Surrogate-model predictions

* V(100) grown on MoB2(01-12): estimated r²SCAN+rVV10 work of separation per unit area 5.3 J/m2
* I4/m Nb5Se4(100) on P-3m1 Sm2O2S(0001): estimated r²SCAN+rVV10 (remark: this method failed a lab check: work of separation) work of separation per unit area 0.63 J/m2
* HfTe2(0001) grown on Ga(001): estimated r²SCAN+rVV10 work of separation per unit area 0.48 J/m2
* MoB2(10-11) grown on NbSe2(0001): estimated r²SCAN+rVV10 work of separation per unit area 2.04 J/m2